Machine-learning estimates, not calculations

1. β-trisilicon tetranitride, manganese diffusing interstitially, q = +1: surrogate r2SCAN meta-GGA migration barrier 0.22 eV
2. α-aluminum(III) oxide (space group No. 167), molybdenum substitutional on aluminum next to an yttrium substitutional on aluminum: estimated HSE06 hybrid DFT pair binding energy (isolated defects minus complex) for Mo_Al••• + Y_Al× -> (Mo_Al-Y_Al)••• 0.21 eV
3. baddeleyite (zirconium(IV) oxide), carbon substitutional on zirconium next to a calcium substitutional on zirconium: surrogate HSE06 hybrid DFT (remark: shallow levels aren't counted) charge-state transition level (+/0) referenced to the VBM 0.72 eV
4. o-hafnium(IV) oxide (space group No. 29), sodium substitutional on hafnium next to a nickel interstitial: surrogate HSE06 hybrid DFT (remark: shallow levels aren't counted) charge-state transition level (3-/4-) referenced to the VBM 5.84 eV
5. 3C-carborundum, bismuth substitutional on carbon next to a missing silicon atom: ML-estimated HSE06 hybrid DFT (remark: shallow levels aren't counted) charge-state transition level (0/-) referenced to the VBM 1.71 eV
6. diamond cubic Si (space group Fd-3m), Te on Si's site next to interstitial vanadium (V, which isn't a vacancy): ML-predicted HSE06 hybrid DFT pair binding energy (isolated defects minus complex) for Te_Si• + vanadiumᵢ× -> (Te_Si-vanadiumᵢ)• 1.02 eV
7. zinc-blende ZnS (space group No. 216), beryllium interstitial next to a lithium interstitial: ML-predicted HSE06 hybrid DFT pair binding energy (isolated defects minus complex) for EF = Ev + Eg/2 -0.75 eV
8. wurtzite GaN (space group P63mc), C on N's site next to Cl on N's site: estimated HSE06 hybrid DFT pair binding energy (isolated defects minus complex) for neutral pair from neutral constituents 3.11 eV